Learned estimates of DFT results (not simulated directly)

1. CdC₇H₂O₆·3H₂O (P1): ML-HSE predicted band gap 4.22 eV
2. GeSi35C36 (P3m1): ML-DD-r²SCANH with spin-orbit coupling predicted band gap 3.07 eV
3. rubidium barium protactinium sulfide (Rb₂BaPa₂S₇) (I4/mmm): ML-HSE predicted band gap 2.30 eV
4. C₄₄H₂₂F₄O₄ (P1̄): ML-HSE predicted band gap 1.89 eV
5. zirconium niobium hydride (ZrNb₅H₇) (Pm3̄n): ML-HSE predicted band gap 0.00 eV
6. cadmium gallium tin nitride (CdGa₂SnN₄) (P4̄): ML-HSE predicted band gap 1.46 eV
7. rubidium lead tin chloride (Rb₂PbSnCl₆) (P2₁/c): ML-HSE predicted band gap 2.57 eV
8. RaO (Fm-3m): ML-HSE predicted band gap 3.07 eV
9. CaBr2 (P-3m1): ML-HSE06+D3 predicted band gap 5.72 eV
10. rubidium yttrium uranium telluride (Rb₂YUTe₄) (P2/m): ML-HSE predicted band gap 1.06 eV
11. lanthanum nickel arsenide (LaNi₂As₂) (Imm2): ML-HSE predicted band gap 0.00 eV
12. rubidium barium tantalum sulfide (RbBaTaS₄) (Pnma): ML-HSE predicted band gap 3.37 eV
13. LaKGeS₄ (P2₁): ML-DD-r²SCANH with spin-orbit coupling predicted band gap 4.21 eV
14. thallium iron arsenide (TlFeAs₂) (I4̄m2): ML-HSE predicted band gap 0.00 eV
15. CaNi₂TeO₆ (R3): ML-HSE predicted band gap 4.01 eV
16. Th2(PO2F2)2(PO3F)(PO4)F (P3m1): ML-HSE predicted band gap 7.15 eV
17. strontium lanthanum silver selenide (SrLaAgSe₃) (P2₁/m): ML-G0W0 with spin-orbit coupling predicted band gap 2.09 eV
18. Bi₃Sb₃Se₄I₆O₂ (Pmn2₁): ML-HSE predicted band gap 1.56 eV
19. strontium magnesium zinc nitride (SrMgZnN₂) (P3m1): ML-HSE predicted band gap 2.11 eV
20. C₂H₂Cs₂N₁₀ (P1̄): ML-HSE predicted band gap 5.07 eV
21. KAgCr2O7 (Pnma): ML-HSE predicted band gap 2.74 eV
22. chromium tantalum molybdenum oxide (Cr₇TaMo₁₂O₄₈) (P1): ML-HSE predicted band gap 1.36 eV
23. TlTeCl₃ (P2₁/c): ML-HSEsol predicted band gap 2.50 eV
24. GaCaBa₂AsO₃ (P4/nmm): ML-HSE06+D3 predicted band gap 1.18 eV
25. Na₃Ba₈GeSb₃As₂ (C2/c): ML-HSE predicted band gap 1.08 eV
26. C16H14N2OS (P21): ML-HSE predicted band gap 3.67 eV
27. IrOF (R3m): ML-HSE predicted band gap 2.75 eV
28. Hg₁₀CuGdSe₄S₈ (P1): ML-HSE predicted band gap 0.35 eV
29. Cu2CoF6 (C2/m): ML-HSE predicted band gap 3.46 eV
30. TmO₂H (P2/m): ML-DD-RSH-CAM with spin-orbit coupling (remark: 4f levels left out) predicted band gap 7.51 eV
31. NiWS4 (Ibam): ML-QSGW predicted band gap 2.13 eV
32. W₄Li₂O₈I₃Br₇ (P1̄): ML-HSE predicted band gap 0.84 eV